Calculated results with some random noise added

A silicon–platinum defect pair (Siᵢ–Pt_Si) in c-Si was studied in approximate HSE06 (remark: Pt_Si–Si_i(+1) has rearranged away from the named sites), where its E_b for Fermi level at the valence band maximum (positive means attraction) equals 2.24 eV.

Hf on Al's site next to N on O's site in rhombohedral LaAlO3 in R-3c was studied in approximate HSE06, where its E_b for Hf_Al[+1] + N_O[+1] -> (Hf_Al-N_O)[+2] (positive means attraction) equals 0.02 eV.

Within approximate HSE06, B on C's site next to interstitial H in 4H-SiC in P63mc is found to have an E_b for Fermi level at the valence band maximum (positive means attraction) of 0.96 eV.

Within approximate HSE06, a sulfur–fluorine defect pair (S_N–F_N) in wurtzite GaN in P6₃mc, #186 is found to have an E_b for Fermi level in the middle of the gap (positive means attraction) of -0.53 eV.

A magnesium–chlorine defect pair (Mg_Cu–Cl_O) in cuprite Cu₂O was studied in approximate HSE06 (remark: Cl_O–Mg_Cu(0) can rearrange into a lower defect; Cl_O–Mg_Cu can rearrange into a lower defect; the host may rearrange around Cl_O(-1)), where its E_b for Cl_O[-1] + Mg_Cu[+1] -> (Cl_O-Mg_Cu)[0] (positive means attraction) equals 1.22 eV.

Within approximate HSE06, an oxygen–arsenic defect pair (O_C–As_C) in diamond (C) (remark: As_C–O_C(0) has rearranged away from the named sites) is found to have an E_b for neutral defects (positive means attraction) of 5.45 eV.

Within approximate HSE06, a titanium–indium defect pair (Ti_Hf–In_Hf) in m-HfO₂ is found to have an E_b for Fermi level in the middle of the gap (positive means attraction) of 0.09 eV.

Within approximate HSE06, Si on In's site next to a vacancy of P in zinc-blende InP in F-43m is found to have an E_b for Fermi level in the middle of the gap (positive means attraction) of -0.45 eV.

Within approximate HSE06, Si on Al's site next to a vacancy of Al in wurtzite AlN in P63mc (remark: v_Al can rearrange into a lower defect) is found to have an E_b for Si_Al[+1] + V_Al[+1] -> (Si_Al-V_Al)[+2] (positive means attraction) of -0.52 eV.

Within approximate HSE06, a magnesium–magnesium defect pair (Mg_Ti–Mg_Ti) in tetragonal TiSrO₃ (remark: sensitive to the host's soft mode; the perfect host can distort, which the reference lacks; the host may rearrange around Mg_Ti–Mg_Ti(0); the host may rearrange around Mg_Ti(0)) is found to have an E_b for Mg_Ti[0] + Mg_Ti[0] -> (Mg_Ti-Mg_Ti)[0] (positive means attraction) of 0.13 eV.

Within approximate HSE06, Mg on Ga's site next to Zn on Ga's site in zinc-blende GaP in F-43m is found to have an E_b for Mg_Ga[-1] + Zn_Ga[-1] + h⁺ -> (Mg_Ga-Zn_Ga)[-1] (positive means attraction) of 0.01 eV.

Within approximate HSE06, Al on Si's site next to C on N's site in beta-Si3N4 in P63/m is found to have an E_b for Al_Si[0] + C_N[+1] -> (Al_Si-C_N)[+1] (positive means attraction) of -0.11 eV.

Within approximate HSE06, Ti on In's site next to a vacancy of In in bixbyite In2O3 in Ia-3 (remark: the host may rearrange around Ti_In–v_In(+2); v_In(+2) can rearrange into a lower defect; the host may rearrange around v_In(+2)) is found to have an E_b for Fermi level at the host's own trapped hole's level (positive means attraction) of -0.55 eV.

A hydrogen–hydrogen defect pair (Hᵢ–Hᵢ) in α-SnO in P4/nmm, #129 was studied in approximate HSE06, where its E_b for Hᵢ[+1] + Hᵢ[+1] + 2 e⁻ -> (Hᵢ-Hᵢ)[0] (positive means attraction) equals 1.41 eV.

Within approximate HSE06, Ga on Hf's site next to Y on Hf's site in HfZrO4 in Pc (an ordered alloy) (remark: the host may rearrange around Ga_Hf–Y_Hf(+1); the host may rearrange around Ga_Hf(+1)) is found to have an E_b for Ga_Hf[+1] + Y_Hf[0] -> (Ga_Hf-Y_Hf)[+1] (positive means attraction) of 0.81 eV.

Within approximate HSE06, a nitrogen–aluminum defect pair (N_O–Al_Si) in alpha-quartz SiO₂ is found to have an E_b for Al_Si[0] + N_O[0] -> (Al_Si-N_O)[0] (positive means attraction) of 1.69 eV.